Estimates for ideal, clean interfaces

ML-predicted r2SCAN+rVV10 run on P-62m Pt2Ge(10-11) on P4/mmm NbRu(111) finished: work of separation per unit area = 4.3 J/m²
ML-predicted r2SCAN+rVV10 run on PdGe(101) (Pnma) grown on Cu₂ZnGeTe₄(001) (I-4) (remark: this method failed a lab check: work of separation) finished: work of separation per unit area = 1.4 J/m²
ML-predicted r2SCAN+rVV10 run on La(0001) (P6₃/mmc) grown on TaIr₃(110) (Pm-3m) finished: work of separation per unit area = 4.5 J/m²
ML-predicted r2SCAN+rVV10 run on Zr₃Te(100) (I-4) grown on MgB₄(001) (Pnma) (remark: this method failed a lab check: work of separation) finished: work of separation per unit area = 2.9 J/m²
ML-predicted r2SCAN+rVV10 run on HgIn(11-20) (R-3m) grown on Ru₇B₃(10-10) (P6₃mc) finished: work of separation per unit area = 2.5 J/m²
ML-predicted r2SCAN+rVV10 run on I4/m Nb5Se4(100) on P6/mmm YB2(10-11) finished: work of separation per unit area = 1.3 J/m²
ML-predicted r2SCAN+rVV10 run on ZnPdF₆(01-12) (R-3) grown on PtF₄(100) (Fdd2) finished: work of separation per unit area = 0.9 J/m²
ML-predicted r2SCAN+rVV10 run on Pt₃Ge₂(101) (Pnma) grown on V(110) (Im-3m) finished: work of separation per unit area = 4.3 J/m²
ML-predicted r2SCAN+rVV10 run on HfS₂(0001) (P-3m1) grown on Cs₂GeF₆(111) (Fm-3m) finished: work of separation per unit area = 0.2 J/m²
ML-predicted r2SCAN+rVV10 run on TiN(001) on MoB(110) (α-MoB structure) (remark: this method has passed no lab check, and failed one on pairs that react) finished: interface separation energy = 1.9 J/m²
ML-predicted r2SCAN+rVV10 run on Ag(100) (Fm-3m) grown on SrTiO₃(110) (Pm-3m) (remark: this method failed a lab check: work of separation) finished: work of separation per unit area = 0.8 J/m²
ML-predicted r2SCAN+rVV10 run on K(110)/Hf-terminated orthorhombic perovskite-type SrHfO₃(010) (remark: this method failed a lab check: a work of adhesion's change between two substrates) finished: interface separation energy = 0.7 J/m²
ML-predicted r2SCAN+rVV10 run on MoO₂(001) (P4₂/mnm) grown on AcOBr(001) (P4/nmm) (remark: this method failed a lab check: work of separation) finished: work of separation per unit area = 0.4 J/m²
ML-predicted r2SCAN+rVV10 run on I4/mmm Gd2BiO2(001) on Pnnm CuSe2(101) finished: work of separation per unit area = 2.8 J/m²
ML-predicted r2SCAN+rVV10 run on P4/nmm ZrSiS(001) on R-3m BaGeF6(11-20) (remark: this method failed a lab check: work of separation) finished: work of separation per unit area = 0.4 J/m²
ML-predicted r2SCAN+rVV10 run on Fm-3m YSe(100) on Cc Cu2SiSe3(010) (remark: this method failed a lab check: work of separation) finished: work of separation per unit area = 1.3 J/m²
ML-predicted r2SCAN+rVV10 run on TbZn(111) (Pm-3m) grown on Bi₂Te₃(0001) (R-3m) (remark: this method failed a lab check: work of separation) finished: work of separation per unit area = 2.3 J/m²
ML-predicted r2SCAN+rVV10 run on V₃Si(111) (Pm-3n) grown on BP(111)B (F-43m) (remark: this method failed a lab check: work of separation) finished: work of separation per unit area = 3.8 J/m²
ML-predicted r2SCAN+rVV10 run on V(100) (Im-3m) grown on Pd(111) (Fm-3m) finished: work of separation per unit area = 4.9 J/m²
ML-predicted r2SCAN+rVV10 run on Bi₂Ir₂O₇(100) (Fd-3m) grown on C(100) (Fd-3m) (remark: this method failed a lab check: work of separation) finished: work of separation per unit area = 2 J/m²
ML-predicted r2SCAN+rVV10 run on IrGe(001) (Pnma) grown on ZrSiSe(001) (P4/nmm) finished: work of separation per unit area = 0.6 J/m²
ML-predicted r2SCAN+rVV10 run on Ra(100) (Im-3m) grown on BaSnO₃(100) (Pm-3m) (remark: this method failed a lab check: work of separation) finished: work of separation per unit area = 1.9 J/m²
ML-predicted r2SCAN+rVV10 run on Fm-3m Pd(111) on Pm-3m TmIn3(110) finished: work of separation per unit area = 3.5 J/m²
ML-predicted r2SCAN+rVV10 run on Sc₃InN(100) (Pm-3m) grown on BaF₂(111) (Fm-3m) (remark: this method failed a lab check: work of separation) finished: work of separation per unit area = 0.9 J/m²
ML-predicted r2SCAN+rVV10 run on MgCu₂(100) (Fd-3m) grown on K₂PtS₂(001) (Immm) (remark: this method failed a lab check: work of separation) finished: work of separation per unit area = 0.9 J/m²
ML-predicted r2SCAN+rVV10 run on P63/mmc Ti2GaN(0001) on F-43m BeTe(111)B (remark: this method failed a lab check: work of separation) finished: work of separation per unit area = 2.4 J/m²
ML-predicted r2SCAN+rVV10 run on LuIr₂(100) (Fd-3m) grown on La₂O₃(01-11) (P-3m1) (remark: this method failed a lab check: work of separation) finished: work of separation per unit area = 1.5 J/m²
ML-predicted r2SCAN+rVV10 run on TiSe(10-10) (P6₃/mmc) grown on CoGa(111) (Pm-3m) finished: work of separation per unit area = 2.2 J/m²
ML-predicted r2SCAN+rVV10 run on P4/nmm SrHCl(001) on Pmna PdP2O6(010) finished: work of separation per unit area = 0.5 J/m²
ML-predicted r2SCAN+rVV10 run on K₂SiF₆(110) (Fm-3m) grown on CaTiO₃(001) (Pnma) finished: work of separation per unit area = 0.5 J/m²
ML-predicted r2SCAN+rVV10 run on Fd-3m LuIr2(100) on I41md NbP(001) finished: work of separation per unit area = 4.3 J/m²
ML-predicted r2SCAN+rVV10 run on P4/mmm CoPt(100) on I4/mmm TaNi2(112) finished: work of separation per unit area = 5.1 J/m²